Machine-learning estimates, not calculations

## P63/mmc V2GaC(0001) on I4/mcm Zr2Ni(211)
surrogate r2SCAN+rVV10 results
work of separation: 4.2 J/m²

## Fm-3m ZrN(100) on a P-6m2 TaN(11-20) substrate
surrogate r2SCAN+rVV10 results
work of separation: 2.5 J/m²

## I41md TaAs(103) on Ia-3 Dy2O3(110)
surrogate r2SCAN+rVV10 results
remark: this method failed a lab check: work of separation
work of separation: 1.1 J/m²

## Pm-3m YB6(111) on a P63/mmc AgCoO2(0001) substrate
surrogate r2SCAN+rVV10 results
remark: this method failed a lab check: work of separation
work of separation: 2 J/m²